Surrogate-model predictions for real and hypothetical materials (not first-principles results):

We ran ML-r²SCAN+rVV10 with HSE06 band edges on P-4m2 Ga2AsP(100) [zincblende (110)] on P63/mmc InSe(0001) and found that its barrier height for holes going from Ga2AsP to InSe is 0.46 eV. When TiSe2(0001)/MgIn2S4(100) is calculated with ML-r²SCAN+rVV10 (remark: this method failed a lab check), the work of interfacial separation is 0.21 J/m^2. When the TiMo(PO4)3 (14-50) surface in R-3, no. 148 is calculated with ML-r²SCAN, the ionization potential is 7.35 eV. When W3NaS4Se4 in R3, no. 146 is calculated with ML-r²SCAN+rVV10 (remark: without LO-TO splitting), the highest Γ-point phonon frequency is 417 cm^-1. When InAlTe3 in Cc is calculated with ML-DD-r²SCANH with spin-orbit coupling, the estimated bandgap is 1.65 eV. When a Fe(110) coating on InTaO4(−111) is calculated with ML-r²SCAN+rVV10 with HSE06 band edges, the Ec − EF at the interface is 1.76 eV. We ran ML-r²SCAN+rVV10 with HSE06 band edges on the Sc(0001)–single-layer HfSe2 interface (remark: this method failed a lab check) and found that its Ec − EF at the interface is 0.16 eV. We ran ML-HSE06 on Rb3Ga14As11Se9 in P21/c, no. 14 and found that its estimated bandgap is 1.45 eV.